According to ML-r2SCAN, Mg5IrAu2 intermetallic in Pbam has a reflectance (λ = 450 nm) of 64.8 %.
At the ML-r2SCAN level, Y3Ga intermetallic in Pm-3m shows a reflectance (λ = 450 nm) of 43.8 %.